Calculated results with some random noise added

approximate HSE06 run on rutile SnO2 (space group P42/mnm), Sb on Sn's site next to a vacancy of O finished: E_bind ((Sb_Sn–V_O)••• from Sb_Sn• + V_O••, energy cost of separating the pair) = -0.67 eV
approximate HSE06 run on m-hafnium dioxide, pair made of substitutional silicon on the hafnium site and substitutional sulfur on the oxygen site (remark: a level of S_O–Si_Hf may be missing) finished: E_bind (neutral pair from neutral constituents, energy cost of separating the pair) = 2.38 eV
approximate HSE06 run on elemental silicon (Si), pair made of carbon in an interstitial position and a substitutional gallium atom finished: E_bind ((Ga_Si–Cᵢ)′ from Ga_Si′ + Cᵢ×, energy cost of separating the pair) = 0.21 eV
approximate HSE06 run on zinc(II) oxide (ZnO), pair made of substitutional gallium on the zinc site and substitutional copper on the zinc site finished: E_bind (neutral pair from neutral constituents, energy cost of separating the pair) = 0.27 eV
approximate HSE06 run on bixbyite indium sesquioxide, pair made of substitutional zirconium on the indium site and substitutional germanium on the indium site finished: E_bind (neutral pair from neutral constituents, energy cost of separating the pair) = -0.26 eV
approximate HSE06 run on disilicon dinitride oxide (Si₂N₂O) (space group Cmc2₁, no. 36), pair made of substitutional phosphorus on the silicon site and substitutional boron on the silicon site finished: E_bind (neutral pair from neutral constituents, energy cost of separating the pair) = 5.25 eV
approximate HSE06 run on sapphire (aluminium oxide), pair made of substitutional chlorine on the oxygen site and substitutional calcium on the aluminum site finished: E_bind (p-type limit, E_F = E_v, energy cost of separating the pair) = 0.3 eV
approximate HSE06 run on hafnium zirconate (HfZrO₄) (space group Pc, no. 7), pair made of substitutional strontium on the hafnium site and substitutional silicon on the hafnium site, an ordered alloy (remark: some electrons of Si_Hf(-2) may be the host's own) finished: E_bind (n-type limit, E_F = E_c, energy cost of separating the pair) = -0.64 eV
approximate HSE06 run on anatase (titania), pair made of substitutional niobium on the titanium site and substitutional magnesium on the titanium site (remark: the host may rearrange around Mg_Ti–Nb_Ti(+1)) finished: E_bind ((Mg_Ti–Nb_Ti)• from Mg_Ti× + Nb_Ti•, energy cost of separating the pair) = 0.14 eV
approximate HSE06 run on beta-Ga2O3 (space group C2/m), Ge on Ga's site next to Sn on Ga's site finished: E_bind ((Ge_Ga–Sn_Ga)•• from Ge_Ga• + Sn_Ga•, energy cost of separating the pair) = -0.6 eV
approximate HSE06 run on tetragonal strontium titanium oxide, pair made of substitutional sodium on the strontium site and substitutional sodium on the strontium site (remark: sensitive to the host's soft mode; the perfect host can distort, which the reference lacks) finished: E_bind (E_F = E_v + E_g/2, energy cost of separating the pair) = -0.5 eV
approximate HSE06 run on 3C-carborundum, pair made of the carbon vacancy and substitutional boron on the carbon site finished: E_bind ((B_C–V_C)× from B_C′ + V_C•, energy cost of separating the pair) = 0.82 eV